Properties predicted by machine learning for known or invented materials (not calculations).

Task: estimate the ML-r2SCAN+rVV10 with HSE06 band edges result for the Pt(100)/single-layer BiOI junction (remark: this method failed a lab check).
Answer: φBn -0.25 eV

Q: What does ML-DFT-r2SCAN give for Sr6SiSn2S12 (Pc)?
A: The static relative permittivity is 13.3.

Q: What does ML-DFT-r2SCAN give for Ga12O17(OH) (Pmma)?
A: The B0 is 194 GPa.

Q: What does ML-r2SCAN+rVV10 give for bilayer HfTe3 (remark: this method failed a lab check)?
A: The separation energy per unit area is 0.381 J/m2.

Task: estimate the ML-DFT-r2SCAN result for the cadmium zirconium oxide CdZr2O (P2/m).
Answer: elastic shear modulus 57 GPa

Task: estimate the ML-r2SCAN+U result for the (103) surface of ZnMn4O5 (P-1).
Answer: ionization potential (IP) 4.11 eV

Q: What does ML-r2SCAN+D3 give for amorphous GeSiTeSe (atomic ratio Ge:Si:Te:Se = 24:12:4:60) (remark: a learned potential made the glass)?
A: The estimated E_gap (excl. tail states) is 1.68 eV.

Q: What does ML-r2SCAN+rVV10 give for the (010) surface of Ta3HfP (Cmcm)?
A: The surface energy is 2.71 J/m2.

Task: estimate the ML-DFT-r2SCAN result for Ti2Rh3Sn intermetallic (Cmmm).
Answer: formation energy -0.72 eV per atom

Task: estimate the ML-r2SCAN+rVV10 result for InH2Cl (R-3m).
Answer: hole effective mass 0.78 m_0

Q: What does ML-DFT-HSE06 give for the (001) surface plane of magnesium gallium chromium oxide MgGaCrO4 (Imma) (from the bulk band edges)?
A: The ionization potential (IP) is 7.41 eV.

Q: What does ML-DFT-r2SCAN give for amorphous SiO2/HfO2 with an oxide layer of Ag, at 3.6×10¹⁴ cations/cm² (remark: a learned potential made the glass; this method failed a lab check; the HfO2 is largely crystalline)?
A: The gate threshold voltage shift is -0.945 V.